Estimates, from a fitted model

# ML-estimated enthalpy of formation ΔH_f [eV/atom]; ML-estimated thermal conductivity k [W/(m K)]; ML-estimated θ_D [K]; ML-estimated thermal expansion coefficient α [10⁻⁶/K]; ML-estimated atomic volume [Å³]
KYH2CO5 = -2.19 1.45 386 20.4 11.74
Ta0.65W0.35 = -0.06 52 291 6.1 17.24
K2Rb2CrCl7 = -2.00 0.69 195 32.4 29.5
Tb2P3 = -1.36 2.93 342 10.3 20.7
EuN2O4 = -1.27 2.17 270 21.1 13.17
K6CaTi3Cl20 = -2.10 0.81 207 31.7 26.8
Dy5O7 = -3.88 9.0 380 8.2 15.07
cubic SSb (Fm-3m) = -0.23 1.30 205 19.1 24.9
cubic Cu0.18Zn0.82Cr2S4 (Fd-3m) = -0.92 3.33 368 8.5 17.73
CoBr3 = -0.59 1.28 147 27.8 26.4
H2Si6O13 = -2.80 4.19 579 10.8 11.51
Fe2Pt = -0.15 39.6 290 10.0 13.63
Ag3PdF7 = -1.27 0.78 190 22.0 14.16
WO4 = -1.57 3.95 234 24.2 14.77
SbSe2 = -0.21 1.35 172 17.6 26.8
NiH2SeO5 = -1.04 3.06 403 16.9 10.27